Within ML-r²SCAN+rVV10, F5 Ta1 (I4/m) is found to have an effective hole mass parallel to the ab plane of 17 mₑ. Mg1 Rb1 Sb1 (P3̄1m) was studied in ML-r²SCAN+rVV10, where its effective hole mass parallel to the ab plane equals 0.5 mₑ. Be1 Cu6 Ge3 S12 Zn2 (P6₃/mmc) was studied in ML-r2SCAN meta-GGA, where its effective hole mass parallel to the ab plane equals 0.9 mₑ. Within ML-r2SCAN meta-GGA, La1 Li3 Se3 (R3̄) is found to have an effective hole mass parallel to the ab plane of 1.8 mₑ.